Surrogate-model predictions for materials that may not exist.

ML-r²SCAN+rVV10 gives a HfIr3(111) [Pm-3m]/CaNb2O6(010) [Pbcn] junction (remark: this method failed a lab check) a work of separation of 1.87 J/m^2.
ML-r2SCAN meta-GGA gives a dilute Zr solute in Ni (Fm-3m) a solution enthalpy referenced to the pure solute element of -0.62 eV.
ML-r²SCAN, from the Fermi surface predicts that Sc3Bi2 (P4/m) has a directionally averaged Drude plasma energy of 1.57 eV.
ML-r²SCAN+rVV10 with HSE06 band edges predicts that F-43m GaAs(110) on I-42d AgGaS2(110) has a valence-band edge of GaAs above that of AgGaS2 of 1.12 eV.